Neural-network predictions for known or invented materials (not simulated directly).

formula  symmetry  theory  plasma frequency [eV]
Ti$_3$PdP  #74  ML-r2SCAN  2.39
Ca2Ga5Fe9Ag4B3  P4/mbm  ML-r2SCAN  2.39
EuFe4Al8  I4/mmm  ML-r2SCAN  3.28
AgGa  Pmmn  ML-r2SCAN  7.02
Y$_3$RuCu  #14  ML-r2SCAN  1.85
Mg$_8$PtGa$_2$  #12  ML-r2SCAN  4.89
Ag$_5$In$_{12}$Al$_2$  #147  ML-r2SCAN  5.38
Hf$_2$MnS$_2$  #127  ML-r2SCAN  2.66
Co$_5$Si$_9$P  #2  ML-r2SCAN  3.66
Sc$_3$Nb$_2$TaN$_6$  #12  ML-r2SCAN  5.04
NaLiC$_{12}$  #71  ML-r2SCAN  5.21
Sc$_2$LaZr$_2$  #164  ML-r2SCAN  3.02
KTl$_2$RuBr$_8$  #10  ML-r2SCAN  1.21
LaYPtGa  P-4m2  ML-r2SCAN  3.66
YPt$_2$Al  #7  ML-r2SCAN  3.23
Ca2PtInAl4  Amm2  ML-r2SCAN  4.01